trigonal K₃NaTe₂O₆ (P3̄) was studied in ML-r²SCAN, where its electronic part of the relative permittivity (εel) equals 2.80. Within ML-r²SCAN on a learned potential's paths, gallium vacancy diffusion in cubic BiGa₈As₇ (F4̄3m) (ion charge: 3, path: the easiest) is found to have a migration energy of 1.91 eV. Within ML-r²SCAN+D3, a-F₁₉Ge₂₂Si₅₉ (remark: a learned potential made the glass) is found to have a formation energy per atom of -0.54 eV/atom. the junction between GaSb and In₀.₁₂₅Al₀.₇₅Ga₀.₁₂₅As₀.₁₂₅Sb₀.₈₇₅, (001) orientation, at the in-plane lattice constant of GaSb was studied in ML-HSE06 + spin-orbit coupling (remark: this method failed a lab check), where its valence-band edge of GaSb above that of In₀.₁₂₅Al₀.₇₅Ga₀.₁₂₅As₀.₁₂₅Sb₀.₈₇₅ equals 0.38 eV. orthorhombic CaSc₂O₄(001) on top of cubic TiCoSb(110) was studied in ML-r²SCAN+rVV10 (remark: this method failed a lab check), where its interface separation energy equals 1.55 J m-2. Within ML-r²SCAN, a neutral sulfur vacancy defect in orthorhombic MoCs₂S₄ (Pnma) (sulfur chemical potential at its upper limit) is found to have a formation energy E_f of 2.80 eV. Within ML-r²SCAN+rVV10 with HSE06 band edges, the bixbyite Ho₂O₃(100)/hexagonal ZnO(101̄0) heterojunction (remark: 4f levels left out) is found to have a valence-band edge of Ho₂O₃ above that of ZnO of -0.29 eV. orthorhombic YTe₅ (Cmcm) was studied in ML-r²SCAN+rVV10, where its G-modulus equals 8.6 GPa. Within ML-r²SCAN, monoclinic MgP₄O₁₁ (P2₁/c) is found to have a predicted band gap of 6.26 eV. Within ML-r²SCAN+rVV10, P63mc AlN(10-10) on Pnma GeS(001) (remark: this method failed a lab check) is found to have an interface separation energy of 1.07 J m-2. Within ML-r²SCAN, MoWO6 (R-3) (remark: without LO-TO splitting) is found to have a maximum zone-center phonon frequency (no LO-TO splitting) of 1017 1/cm. Within ML-r²SCAN+rVV10, Fm-3m ScAs(100) on Ia-3 Sc2O3(100) (remark: this method failed a lab check) is found to have an interface separation energy of 1.17 J m-2. trigonal Cr₂V₃TaLi₂S₆O₂ (P3m1) was studied in ML-HSE06, where its predicted band gap equals 0.77 eV. Within ML-r²SCAN, trigonal V₆Ti₃Zr₃P₆N₁₆ (P3̄1m) is found to have a predicted band gap of 0.00 eV. Lu₃Fe on HfO₂, with 7 O/nm² at the interface was studied in ML-r²SCAN (remark: a learned potential made the glass), where its unrelaxed work of separation equals 3.75 J m-2. Within ML-r²SCAN, the NbH₂/6H-SiC(0001̄) contact is found to have an areal energy density of the interface of 1.21 J m-2. Within ML-r²SCAN, tetragonal PdSrN (P4₂/mmc) is found to have a plasma frequency ωp of 4.30 eV. amorphous Al60Hf40 oxynitride with 28% N was studied in ML-r²SCAN+rVV10 (remark: a learned potential made the glass), where its formation energy per atom equals -2.84 eV/atom. Within ML-r²SCAN+rVV10 with HSE06 band edges, a film of Ir(001) on ZnGa₂O₄(001) (spinel type) is found to have a Schottky barrier height for electrons of 1.43 eV. Within ML-r²SCAN+rVV10, cubic LaPd₃(110) on top of anosovite-type Ta₃N₅(110) (remark: this method failed a lab check) is found to have an interface separation energy of 2.10 J m-2. Within ML-r²SCAN, quasi-harmonic to first order, cubic Bi₃PbTl₄ (Im3̄m) is found to have an average linear CTE at 300 K (r2SCAN) of 26.7 10⁻⁶/K. Within ML-r²SCAN, NiSb2 on O-terminated diamond(111) is found to have an areal energy density of the interface of -1.99 J m-2. Within ML-r²SCAN, rhombohedral BiY₃O₆ (R3̄) is found to have a clamped-ion permittivity ε∞ computed with the r2SCAN functional of 4.40. Within ML-r²SCAN, Cr3Pd13 (Amm2) is found to have a G-modulus of 55 GPa. Within ML-r²SCAN+rVV10, monoclinic Y₂Rb₂PSe₆ (C2/m) is found to have an effective mass of electrons of 2.49 mₑ. body-centered cubic Li(100) on top of cubic NaF(100) was studied in ML-r²SCAN+rVV10 (remark: this method failed a lab check), where its interface separation energy equals 0.28 J m-2. Within ML-r²SCAN, a (110)-oriented surface of orthorhombic Ir₂VTi (Amm2) is found to have a work function of 4.46 eV. rhombohedral IrCoBa₂ (R3m) was studied in ML-r²SCAN+rVV10, where its G-modulus equals 8.0 GPa. trigonal WScYO₆ (P312) was studied in ML-PBEsol+U, where its static dielectric constant κ equals 31.2. the junction between AlGaP (12.5% Al) and GaAsP (50% P), (001) orientation, at the in-plane lattice constant of InAs was studied in ML-HSE06 + spin-orbit coupling (remark: this method failed a lab check), where its conduction-band edge of GaAs₀.₅P₀.₅ above that of Al₀.₁₂₅Ga₀.₈₇₅P equals 0.06 eV. Within ML-r²SCAN and r²SCAN+rVV10, tetragonal Ga₂TeS₂ (I4₁md) is found to have a static dielectric constant κ of 8.5. the junction between Hg₀.₁₂₅Zn₀.₈₇₅Se₀.₆₂₅Te₀.₃₇₅ and SiGe (40.625% Ge), (110) orientation, at the in-plane lattice constant of Si was studied in ML-HSE06 + spin-orbit coupling (remark: this method failed a lab check), where its valence-band edge of Hg₀.₁₂₅Zn₀.₈₇₅Se₀.₆₂₅Te₀.₃₇₅ above that of Si₀.₅₉₃₇₅Ge₀.₄₀₆₂₅ equals -0.11 eV.